This document contains no calculations or measurements, only machine-learned estimates of what each named method would give. Some random noise has been added.

In estimated r2SCAN, the relaxed work of separation (cost per unit area of detaching the film, with the impurity on the more favourable face) associated with a film of Os(0001) on CaF2(111) (fluorite structure) with a sheet density of 7.9e14 Cl atoms per cm² at the interface (remark: not checked against measurements) is 0.0 J/m².
Turning to Sr-ended SrHfO3(101) (orthorhombic perovskite structure) covered first with 8.3e14 H atoms per square centimetre and then with Au(111) (remark: not checked against measurements), the estimated r2SCAN interfacial work of separation amounts to about 1.0 J/m2.
Checked the estimated r2SCAN interfacial segregation energy for substitutional Ge on the Si site at the IrSi (MnP type)/Si(110) interface (remark: an idealized interface) and got 0.3 eV.
We report the estimated HSE06 binding energy (energy released when two neutral defects form a neutral pair) for the nearest-neighbour pair of a vacancy left by a missing B atom and Cu at an interstitial site in bulk hexagonal BN as about 7.26 eV.
Question: For bulk 2H-WSe2 containing substitutional La on the W site and substitutional Sb on the W site as nearest neighbours (remark: all defects neutral), what is the pairwise binding energy in estimated HSE06? Answer: 0.84 eV.
The estimated HSE06 prediction for the association energy (energy released on pairing, with all species neutral) of vanadium at a site normally held by Ga with P substituting for O as its nearest neighbour in β-Ga2O3 is about 1.32 eV.
The predicted binding energy (energy released when two neutral defects form a neutral pair) for the nearest-neighbour configuration of one Ru atom in place of a host Si atom and a single Sb atom replacing Ge in SiGe, using estimated HSE06, is 1.8 eV.
The estimated r2SCAN prediction for the segregation energy (negative when the best interface site is more stable than a site inside the semiconductor) of Mg on a host lattice site at the YSi/Ge(110) interface (remark: an idealized interface) is -1.2 eV.
Going by estimated HSE06, the binding energy for O on the Sb sublattice and F at a site normally held by Sb in adjacent positions in the zinc-blende GaSb lattice (remark: all defects neutral) should be 1.06 eV.
Estimated separation energy per unit area (after relaxation, impurity kept on the side that minimizes the energy) for an interface holding 8.7 atoms/nm² of O between Au(111) and wolframite-type MgWO4(010) (remark: this method failed a lab check: a work of adhesion's change between two substrates) (estimated r2SCAN+rVV10): 0.5 J/m2.
Next is the Ag_i defect with N on the As sublattice as its nearest neighbour in BAs, where estimated HSE06 puts the neutral-pair binding energy (positive when the pair is more stable than its separate neutral parts) at 2.9 eV.
Note that the estimated HSE06 incremental interstitial binding energy for Nb at an interstitial site trapped by a single Ga2V defect in germanium (remark: all defects neutral) is 2.82 eV.
